Estimated by a model fitted to DFT

TiSi2(111) [Fddd] deposited on BaMg2Sb2(10-11) by estimated r2SCAN+rVV10 (remark: this method failed a lab check: work of separation) → work per unit area to separate the interface into two free surfaces 0.98 J/m²
TaB(111) deposited on BaPd(010) by estimated r2SCAN+rVV10 → work per unit area to separate the interface into two free surfaces 1.51 J/m²
FePt(001) deposited on Pd2Ge(10-10) by estimated r2SCAN+rVV10 → work per unit area to separate the interface into two free surfaces 3.82 J/m²
Zr3O(0001) deposited on GaS(0001) by estimated r2SCAN+rVV10 (remark: this method failed a lab check: work of separation) → work per unit area to separate the interface into two free surfaces 1.75 J/m²